According to ML-r²SCAN+rVV10 with HSE06 band edges, a trigonal Ag₂F (011̄1) contact to cubic Na₂S (111) (remark: this method failed a lab check) has a barrier height Φ_Bn of 1.7 eV.